Machine-learning estimates, not calculations

We ran ML-r2SCAN+rVV10 on cubic La (111) on an In (101) substrate and found that its work of separation is 2.1 J/m2.
When Ti3SiC2 (0001) on a PdSb2 (100) substrate is calculated with ML-r2SCAN+rVV10, the work of separation is 3.04 J/m2.
We ran ML-r2SCAN+rVV10 on Ta(110) on Ga2O3(010) (β-gallia structure) (remark: this method failed a lab check: a work of adhesion's change between two substrates) and found that its work of separation is 3.53 J/m2.
We ran ML-r2SCAN+rVV10 on YIr2 (100) on a Ca2Ta2O7 (100) substrate (remark: this method failed a lab check: work of separation) and found that its work of separation is 2.5 J/m2.
When Al (100) on a FeRh (100) substrate is calculated with ML-r2SCAN+rVV10, the work of separation is 3.73 J/m2.
We ran ML-r2SCAN+rVV10 on P63/mmc Cr2AlC(0001) on Pm-3m AuZn(111) and found that its work of separation is 3.45 J/m2.
We ran ML-r2SCAN+rVV10 on PtGe2 (110) on a RuO2 (110) substrate and found that its work of separation is 1.71 J/m2.
When TiO (20-1) on a MgO (100) substrate is calculated with ML-r2SCAN+rVV10 (remark: this method failed a lab check: work of separation), the work of separation is 2.24 J/m2.